## Sc4AgCu [P4/mmm]
ML-DFT-r2SCAN results
transverse sound velocity: 2.86 km s⁻¹

## Ba2ZnC [P63/mmc]
ML-DFT-PBEsol results
DOS at EF: 0.76 per eV per atom

## film of FeNi₃(110) [Pm3̄m] on SrNb₂O₆(010) [P2₁/c]
ML-r2SCAN+rVV10 with HSE06 band edges results
remark: this method failed a lab check
hole barrier height: 3.98 eV

## YAg₃V₉ [C2/m]
ML-DFT-r2SCAN results
DOS at EF: 0.79 per eV per atom